TiGe11N16 (space group Pm), neutral nitrogen vacancy (V_N), under nitrogen-rich conditions by ML-r2SCAN → formation enthalpy 2.20 eV
PtPdCa4 (space group C2/c) by ML-r2SCAN → ωp 2.77 eV
MgCa2C6O6N6 (space group R-3), aluminum-on-magnesium substitution (Al_Mg) by ML-r2SCAN with HSE06 band edges (remark: further charges may be stable) → (0/+1) defect level above the top of the valence band 4.71 eV
Al3Fe (space group Pm-3m) by ML-r2SCAN, quasi-harmonic to first order → mean linear thermal expansion coefficient at 300 K from r2SCAN 12.1 ppm/K
interface between HfMo2 and CdTe(001) by ML-r2SCAN → interfacial energy γ 0.78 J m-2
C11H14N4O5 (space group P-1), neutral oxygen vacancy (V_O), under oxygen-rich conditions by ML-r2SCAN → formation enthalpy 1.70 eV
TaSnYO6 (space group P3) by ML-HSE06, on the structure from r2SCANh → ε∞ (HSE06) 3.99
Zr3AlN5 (space group R3m) by ML-r2SCAN → formation enthalpy -1.62 eV per atom